Estimated by a model fitted to DFT

* tetragonal TiSrO₃ [I4/mcm, #140], complex of a Ta-for-Sr substitution and Mn in an interstitial position: ML-predicted HSE06 (remark: shallow levels aren't counted) (+5/+6) charge transition level above the VBM 1.52 eV
* 2H-MoS2 [P63/mmc], Cl on S's site next to interstitial N: ML-HSE06 (remark: shallow levels aren't counted) (0/+1) charge transition level above the VBM 0.18 eV
* 4H-SiC [P6₃mc, #186], complex of a Mg-for-C substitution and a Ti-for-Si substitution: surrogate HSE06 (remark: shallow levels aren't counted) (+1/+2) charge transition level above the VBM 0.55 eV
* m-ZrO₂, complex of a Cl-for-O substitution and an In-for-Zr substitution: ML-estimated HSE06 (remark: shallow levels aren't counted) (-1/0) charge transition level above the VBM 4.94 eV
* BN [F-43m], Sn on B's site next to interstitial Fe: ML-predicted HSE06 (remark: shallow levels aren't counted) (-1/0) charge transition level above the VBM 5.16 eV
* HfZrO4 [Pc], vacancy of O next to interstitial Hf, an ordered alloy: ML-HSE06 (remark: shallow levels aren't counted) (-4/-2) charge transition level above the VBM 5.45 eV
* beta-Ga₂O₃ [C2/m, #12], complex of an In-for-Ga substitution and a Mo-for-Ga substitution: surrogate HSE06 (remark: shallow levels aren't counted) (0/+1) charge transition level above the VBM 3.14 eV
* wurtzite AlN, complex of an As-for-Al substitution and a Re-for-Al substitution: ML-predicted HSE06 (remark: shallow levels aren't counted) (0/+1) charge transition level above the VBM 3.29 eV